Machine-learning estimates for materials that may not exist.

Calculations on the neutral point defect Vac$_{\mathrm{Te}}$ in Mg$_{4}$ZnTe$_{5}$ (P$\bar{1}$) (Te-rich) with ML-r²SCAN yield a formation energy of 3.41 eV.